Machine-learning estimates for known or invented materials (not simulated directly)

ML-DFT-r2SCAN run on W2Rh3Ir5Mn2 (space group P3, no. 143) finished: estimated band gap = 0.00 eV
ML-r²SCAN+rVV10 run on Se (space group R-3m), dilute Cu solute finished: heat of solution with respect to the pure elemental solute = -0.02 eV
ML-DFT-r2SCAN run on Sr4Ir2O9 (space group P-3m1) finished: bulk resistivity at room temperature = 108 μΩ cm
ML-r²SCAN+U+rVV10 run on CoMg2Cl6 (space group P-31m, no. 162) finished: estimated band gap = 3.44 eV
ML-DFT-HSE06 run on Mg3Zn3As2P2 (space group P21/m), Zn vacancy (remark: further charges may be stable) finished: trap level Et − Ev (0/-1) = 0.00 eV
ML-r²SCAN with HSE06 band edges run on ZnMgO2 (space group P3m1, no. 156), Cu incorporated on the Zn sublattice (CuZn), optimal growth conditions for forming the defect (remark: further charges may be stable) finished: formation energy for EF in the middle of the band gap = 0.82 eV
ML-DFT-r2SCAN run on Ti24Al7VN29 (space group C2) finished: modulus of rigidity (G) = 195 GPa
ML-DFT-r2SCAN run on (1 1 0)-oriented PuB4 surface (space group P4/mbm, no. 127) finished: surface energy = 2.53 J/m²
ML-r²SCAN+U run on PtYAsO6 (space group P312, no. 149) (remark: without LO-TO splitting) finished: highest-frequency Γ mode without LO–TO splitting = 720 cm⁻¹
ML-r²SCAN+rVV10 and HSE06 run on diaboleite (Pb2CuO4H4Cl2) finished: static k value = 13.7
ML-r²SCAN+rVV10 run on C13H9N2O3ReS (space group P21, no. 4) finished: hole effective mass mp* = 12.0 m₀
ML-r²SCAN, quasi-harmonic to first order run on Fe3TiTa9B20 (space group I4/mmm, no. 139) finished: αV/3 at 300 K (r2SCAN) = 5.7 ppm/K